These calculated values have been blurred a little, so none is exact

| Formula | Symmetry | System | Functional | Remark | Result |
|---|---|---|---|---|---|
| WSe2 | P63/mmc | migration of interstitial nitrogen, bulk 2H, charge -1 | approximate r2SCAN | - | kinetic barrier to long-range diffusion (within the (0 0 1) plane) 2.04 eV |
| Mo | Im-3m | In_Mo–V_Mo complex, bcc | approximate r2SCAN | - | migration enthalpy (in all three dimensions) 1.29 eV |
| Si2N2O | Cmc21 | manganese migration by the interstitial mechanism, orthorhombic, charge 0, unpaired electrons: 3 | approximate r2SCAN | In HSE06 the form with 5 unpaired electrons is 0.12 eV lower, and its own barrier is 0.47 eV | migration enthalpy (along [0 0 1]) 0.56 eV |
| Si3N4 | P63/m | interstitial Ag [0], β-phase, unpaired electrons: 1 | approximate r2SCAN | - | kinetic barrier to long-range diffusion (along [0 0 1]) 0.12 eV |
| W | - | Ni_W + V_W complex, bcc | approximate r2SCAN | - | activation energy for migration (in all three dimensions) 2.01 eV |
| Si | - | Sn atom at an interstitial site in the 0 charge state, diamond-cubic | approximate HSE06 | In r2SCAN a form with the displaced host atom further from the guest, or the host further rearranged, lies up to 0.1 eV below the lowest compact form | hopping barrier for long-range diffusion (in all three dimensions) 1.07 eV |
| HfZrO4 | - | interstitial As atom in charge state -1, ordered ferroelectric | approximate r2SCAN | - | activation energy for migration (along [0 0 1]) 0.94 eV |
| rhombohedral LaAlO3 | - | interstitial Ga atoms carrying total charge +3 | approximate r2SCAN | - | long-range migration barrier (along [1 2 -1]) 0.73 eV |
| zinc-blende CdTe | - | Cu in interstitial configuration carrying total charge +1 | approximate HSE06 | - | diffusion barrier (in all three dimensions) 0.56 eV |
| MoS2 | P63/mmc | Ge in interstitial configuration in charge state +2, bulk 2H | approximate r2SCAN | r2SCAN's barrier changed by -0.16 eV from the smaller supercell to the larger, so it may not be converged in the cell's size | migration energy (within the (0 0 1) plane) 0.84 eV |
| InP | - | K atom at an interstitial site [+1], zinc-blende | approximate r2SCAN | - | migration barrier (in all three dimensions) 1.54 eV |
| zinc-blende ZnTe | - | Sc_Zn–V_Zn complex carrying total charge -1 | approximate r2SCAN | - | diffusion barrier (in all three dimensions) 1.3 eV |
| zinc-blende BAs | - | Hf(i)(+2) | approximate r2SCAN | - | migration barrier (in all three dimensions) 2.11 eV |
| bixbyite Y2O3 | - | -1 state of H(i) | approximate HSE06 | The lowest form's or the saddle's largest moves, in the smaller cell and then in HSE06, add up to over 0.8 Å, so HSE06's value is less sure | long-range migration barrier (in all three dimensions) 1.54 eV |
| La2O3 | - | diffusing Ru interstitials carrying total charge +2, hexagonal | approximate r2SCAN | If the spin changes on the way, to 2 unpaired electrons, the barrier in r2SCAN could be as low as 2.71 eV; If the spin changes on the way, to 2 unpaired electrons, the barrier in HSE06 could be as low as 2.69 eV | kinetic barrier to long-range diffusion (within the (0 0 1) plane) 3.31 eV |
| TiN | Fm-3m | S migration by the vacancy mechanism, rock-salt, on N's site, paired with a vacancy of N | approximate r2SCAN | - | migration barrier (in all three dimensions) 3.25 eV |
| BN | F-43m | diffusing C interstitials with charge 0, zinc-blende | approximate r2SCAN | - | rate-limiting migration barrier (in all three dimensions) 1.66 eV |
| MgO | - | interstitial P atom in the -1 charge state, rock-salt | approximate r2SCAN | - | migration barrier (in all three dimensions) 1.06 eV |
| Sc2O3 | Ia-3 | Zr migration by the interstitial mechanism, bixbyite, charge +4 | approximate r2SCAN | - | hopping barrier for long-range diffusion (in all three dimensions) 2.63 eV |
| ZnO | P63mc | Mo interstitial [+4], wurtzite, unpaired electrons: 2 | approximate r2SCAN | In r2SCAN a form with the displaced host atom further from the guest, or the host further rearranged, lies up to 0.8 eV below the lowest compact form | energy barrier for diffusion (excluding formation) (within the (0 0 1) plane) 0.76 eV |